| Compound | Functional | Remark | Threshold-voltage change (ΔVTH) [V] |
|---|---|---|---|
| amorphous SiO₂/HfO₂ with a mixed-oxide dipole layer (75% Ba, 25% Ac) | ML-r2SCAN | a learned potential made the glass; this method failed a lab check; the HfO2 is largely crystalline | -1.189 |